Surrogate-model predictions

1. VNi3(112) on a SmRh(110) substrate: ML-estimated r2SCAN+rVV10 work of separation W_sep 3.6 J/m²
2. Ag2O(100) on a BaZrN2(001) substrate: ML-estimated r2SCAN+rVV10 work of separation W_sep 1.8 J/m²
3. Fe(100) on a NaI(100) substrate: ML-estimated r2SCAN+rVV10 (remark: this method failed a lab check: work of separation) work of separation W_sep 0.4 J/m²
4. KDyS2(10-14) on a LaOCl(001) substrate: ML-estimated r2SCAN+rVV10 work of separation W_sep 0.6 J/m²
5. NiSb(0001) on a Ba3V2O8(0001) substrate: ML-estimated r2SCAN+rVV10 (remark: this method failed a lab check: work of separation) work of separation W_sep 1 J/m²
6. BaAg5(10-10) on a Ti8C5(01-12) substrate: ML-estimated r2SCAN+rVV10 work of separation W_sep 2 J/m²
7. Sr(001) on WSi2(001) (molybdenum disilicide structure): ML-estimated r2SCAN+rVV10 (remark: this method has passed no lab check, and failed one on pairs that react) work of separation W_sep 2.2 J/m²
8. Ta2Ni(211) on a GaP(100) substrate: ML-estimated r2SCAN+rVV10 (remark: this method failed a lab check: work of separation) work of separation W_sep 3.6 J/m²
9. K(110)/MgTiO3(10−14): ML-estimated r2SCAN+rVV10 (remark: this method failed a lab check: a work of adhesion's change between two substrates) work of separation W_sep 0.7 J/m²
10. Zr(0001) on a Cu2ZnSiS4(010) substrate: ML-estimated r2SCAN+rVV10 (remark: this method failed a lab check: work of separation) work of separation W_sep 1.8 J/m²
11. ScNi2(111) on a Nb3Ge(111) substrate: ML-estimated r2SCAN+rVV10 work of separation W_sep 4 J/m²
12. TiRe(110) on a CuSbS2(001) substrate: ML-estimated r2SCAN+rVV10 (remark: this method failed a lab check: work of separation) work of separation W_sep 3.1 J/m²